# Properties predicted by machine learning for known or invented materials (not first-principles results)

At the ML-r²SCAN with HSE06 band edges level, a substitutional Pb impurity at the Y site (Pb_Y) in CaY₂Nb₃VO₁₄ (C2/c) (in the growth that favours it most) (remark: further charges may be stable) shows a formation energy with Fermi level at valence band top (charge +1) of -0.80 eV. At the ML-r²SCAN with HSE06 band edges level, a substitutional F impurity at the Se site (F_Se) in Sc₂Hf₂O₅Se₂ (Pmm2) (in the growth that favours it most) (remark: further charges may be stable) shows a formation energy with Fermi level at valence band top (charge +1) of -0.88 eV. At the ML-r²SCAN+rVV10 with HSE06 band edges level, an Ag-on-Be antisite in AgBeGaSe3 (#8) (under the most favorable growth conditions for the defect) (remark: further charges may be stable) shows a formation energy with Fermi level at valence band top (charge +1) of 0.88 eV. According to ML-r²SCAN with HSE06 band edges, a substitutional Cl impurity at the O site (Cl_O) in Mg₂GeO₄ (Imma) (in the growth that favours it most) (remark: further charges may be stable) has a formation energy with Fermi level at valence band top (charge +1) of -1.20 eV. At the ML-r²SCAN with HSE06 band edges level, Bi on Ge's site in Ba2Ge (Pnma) (in the growth that favours it most) (remark: further charges may be stable) shows a formation energy with Fermi level at valence band top (charge +1) of -0.12 eV. At the ML-r²SCAN+rVV10 with HSE06 band edges level, a substitutional Li impurity at the Sr site (Li_Sr) in Ni₂SrS₃ (P-3m1) (in the growth that favours it most) (remark: further charges may be stable) shows a formation energy with Fermi level at valence band top (charge +1) of 0.86 eV. According to ML-r²SCAN with HSE06 band edges, a substitutional F impurity at the O site (F_O) in BaSO₃ (P2₁/m) (in the growth that favours it most) (remark: further charges may be stable) has a formation energy with Fermi level at valence band top (charge +1) of -1.27 eV. According to ML-r²SCAN with HSE06 band edges, a S self-interstitial (Sᵢ) in Cu₂Zn₃S₄ (Ima2) (in the growth that favours it most) (remark: further charges may be stable) has a formation energy with Fermi level at valence band top (charge +1) of 2.20 eV. At the ML-r²SCAN+rVV10 with HSE06 band edges level, a substitutional C impurity at the S site (C_S) in SnGeS₃ (P2₁/c) (in the growth that favours it most) (remark: further charges may be stable) shows a formation energy with Fermi level at valence band top (charge +1) of 3.13 eV. According to ML-r²SCAN with HSE06 band edges, Cl on S's site in Sc2AlCrS6 (R3) (in the growth that favours it most) (remark: further charges may be stable) has a formation energy with Fermi level at valence band top (charge +1) of -0.83 eV. At the ML-r²SCAN+rVV10 with HSE06 band edges level, a substitutional Nb impurity at the Hf site (Nb_Hf) in HfS₂ (R-3m) (in the growth that favours it most) (remark: further charges may be stable) shows a formation energy with Fermi level at valence band top (charge +1) of -0.18 eV. At the ML-r²SCAN with HSE06 band edges level, a substitutional F impurity at the O site (F_O) in ZrGeO₄ (I4₁/amd) (in the growth that favours it most) (remark: further charges may be stable) shows a formation energy with Fermi level at valence band top (charge +1) of -2.53 eV. According to ML-r²SCAN with HSE06 band edges, Ta on O's site in SrZn2(AsO4)2 (P21/c) (in the growth that favours it most) (remark: further charges may be stable) has a formation energy with Fermi level at valence band top (charge +1) of 2.63 eV. At the ML-r²SCAN with HSE06 band edges level, interstitial H in LaNbO4 (C2/c) (in the growth that favours it most) (remark: further charges may be stable) shows a formation energy with Fermi level at valence band top (charge +1) of -2.17 eV. At the ML-r²SCAN with HSE06 band edges level, a substitutional Sn impurity at the Bi site (Sn_Bi) in Ba₂Bi₂O₂Se₃ (C2/m) (in the growth that favours it most) (remark: further charges may be stable) shows a formation energy with Fermi level at valence band top (charge +1) of 0.26 eV. According to ML-r²SCAN with HSE06 band edges, S on P's site in YSiP3 (P21/c) (in the growth that favours it most) (remark: further charges may be stable) has a formation energy with Fermi level at valence band top (charge +1) of 0.06 eV.